Estimates for ideal, clean interfaces

According to estimated r²SCAN+rVV10, Fm-3m LiF(100)/Pnma Sb2Se3(100) has a W_sep of 0.2 J m⁻². At the estimated r²SCAN+rVV10 level, Pm-3m TmAu(111)/Im-3m W(110) shows a W_sep of 3.2 J m⁻². According to estimated r²SCAN+rVV10, Cmcm ZrSi2(001) on Pm-3m TmAu(110) has a W_sep of 2.6 J m⁻². At the estimated r²SCAN+rVV10 level, Fm-3m ThN(100)/Fm-3m LiF(100) (remark: this method failed a lab check: work of separation) shows a W_sep of 0.7 J m⁻². According to estimated r²SCAN+rVV10, Fm-3m LaSe(100)/I4/mmm SrGa4(112) has a W_sep of 1.3 J m⁻². According to estimated r²SCAN+rVV10, Pm-3m ZrRh3(100)/Cmcm NiB(110) has a W_sep of 4 J m⁻². At the estimated r²SCAN+rVV10 level, R-3c NdAlO3(10-11)/P4_2/mnm MgF2(101) shows a W_sep of 1.2 J m⁻². According to estimated r²SCAN+rVV10, P63/mmc La(0001) on P63/mmc Co(10-10) has a W_sep of 3.5 J m⁻². At the estimated r²SCAN+rVV10 level, P4/mmm FeNi(100) on Fd-3m MgSc2S4(110) (remark: this method failed a lab check: work of separation) shows a W_sep of 1.5 J m⁻². According to estimated r²SCAN+rVV10, P-6m2 WC(10-11)/P6_3/mmc BaNiO3(10-10) (remark: this method failed a lab check: work of separation) has a W_sep of 2 J m⁻². According to estimated r²SCAN+rVV10, R-3m KPrO2(10-14) on Pnma SrCaGe(001) has a W_sep of 0.5 J m⁻². At the estimated r²SCAN+rVV10 level, Fdd2 Ag2O3(010)/Fd-3m Ge(100) shows a W_sep of 5.3 J m⁻².